Crystal, Symmetry, Case, Functional, Remark, Ionization potential [eV]
SrBiGaO5, C2/c, "(10-1) surface, from the bulk band edges", ML-HSE06 hybrid DFT, -, 7.61
orthorhombic Ba₃SiI₂, "Fddd, No. 70", "(111) facet, from the bulk band edges", ML-r2SCAN+rVV10, -, 2.44
monoclinic BaTiSi₃O₉, "C2/m, No. 12", "(110) facet, from the bulk band edges", ML-HSE06 hybrid DFT, -, 8.27
orthorhombic Fe₂GeO₅, "Cmcm, No. 63", "(001) facet, from the bulk band edges", ML-r2SCAN+U, -, 6.25
triclinic Ni₃Te₆Se₄O₂₆, "P1̄, No. 2", "(010) facet, from the bulk band edges", ML-HSE06 hybrid DFT, -, 7.70
tetragonal MgCoO₂, "I4₁/amd, No. 141", "(001) facet, from the bulk band edges", ML-r2SCAN+U, -, 4.66
monoclinic Ba₂P₇Cl, "P2₁/m, No. 11", "(001) facet, from the bulk band edges", ML-HSE06 hybrid DFT, -, 4.86
rhombohedral TiFeO₃, "R3̄c, No. 167", "(112̄0) facet, from the bulk band edges", ML-HSE06 hybrid DFT, -, 5.79
tetragonal SrPdS₂, "I4₁/amd, No. 141", "(321) facet, from the bulk band edges", ML-r2SCAN+rVV10, -, 4.93
rhombohedral magnesium metaborate (MgB₂O₄), "R3̄, No. 148", "(101̄1) facet, from the bulk band edges", ML-HSE06 hybrid DFT, -, 8.70
orthorhombic Nd₃CoO₆, "Cmc2₁, No. 36", "(110) facet, from the bulk band edges", ML-HSE06 hybrid DFT, 4f levels left out, 5.47
CsSb2Cl7, P-1, "(101) surface, from the bulk band edges", ML-HSE06 hybrid DFT, -, 7.41